# Surrogate-model predictions for possibly hypothetical materials (not first-principles results)

| compound | symmetry | system | theory | remark | result |
|---|---|---|---|---|---|
| amorphous SiO₂/HfO₂ stack with an oxide layer whose cations are 50% strontium and 50% zirconium | - | - | ML-r2SCAN | a learned potential made the glass; this method failed a lab check; the HfO2 is largely crystalline | threshold voltage shift -0.695 V |
| HgNaRbSe₂ | I4̄m2, tetragonal | - | ML-HSE06 | - | predicted energy gap 1.26 eV |
| FeNi6Zn | P4/mmm | (115) surface | ML-RPBE | - | RPBE adsorption energy of C 2.15 eV |
| ZnLa₆Ge₂ | Immm, orthorhombic | - | ML-r2SCAN | - | formation enthalpy -0.52 eV/atom |
| monoclinic TiO(201̄)/cubic SiC₂N₄(100) | - | - | ML-r2SCAN+rVV10 with HSE06 band edges | this method failed a lab check | Schottky barrier to the conduction band 2.54 eV |
| Ga₄ZrCsH₁₇ | P4̄3m, cubic | - | ML-r2SCAN+rVV10 | - | formation enthalpy -0.09 eV/atom |
| ScSn4IO2F7 | Cm | - | ML-r2SCAN+rVV10 | - | modulus of rigidity 16.5 GPa |
| indium vanadate | Cmcm, orthorhombic | C-for-O substitution | ML-r2SCAN with HSE06 band edges | further charges may be stable | donor level (+1/0) above E_v 2.97 eV |
| Mg5Zn3CdTe6S3 | Cmc21 | - | ML-r2SCAN | - | hole mass 0.84 m0 |
| P63mc InN(10-10) on P63/mmc Hf3Al3C5(0001) | - | - | ML-r2SCAN+rVV10 | this method failed a lab check | ideal work of separation 2.95 J/m^2 |
| ruthenium metal | P6₃/mmc, hexagonal | Zn in dilute solid solution | ML-r2SCAN | - | enthalpy of solution from the pure element 0.47 eV |
| Ba2CaMoO6 | P21/c | (100) surface | ML-RPBE | - | RPBE adsorption energy of H -0.58 eV |